These calculated values have been blurred a little, so none is exact.

The approximate HSE06 + SOC result for the change in electron barrier height (ΔΦ_B,n) of As substituting for Si in the amorphous Ti0.50(Si,Ge)0.50 film of a contact to Si0.5Ge0.5 (sample 2, site 3, 7 Ti and 2 Si neighbors) is 0.02 eV.
Note on In substituting for Ge in plane 3 (site 4, 2 Ge and 2 Si neighbors) at the a-Ti0.50(Si,Ge)0.50/Si0.5Ge0.5 interface, sample 9: change in electron barrier height (ΔΦ_B,n) with approximate r2SCAN (Ansatz, unrelaxed, spin orbit: False) is 0.47 eV.
[approximate r2SCAN (VASP, relaxed)] The change in electron barrier height (ΔΦ_B,n) for Ga substituting for Si in plane 3 (site 1, 4 Si neighbors) at the a-Zr0.50Si0.50/Si interface, sample 3 is about 0.5 eV.
For an amorphous Ti0.62(Si,Ge)0.38 contact to Si0.5Ge0.5 with S replacing Ge at film site 6 (neighbors: 7 Ti + 2 Si, sample 4), approximate r2SCAN (VASP, unrelaxed, k points: 2) gives the change in electron barrier height (ΔΦ_B,n) as about -0.09 eV.
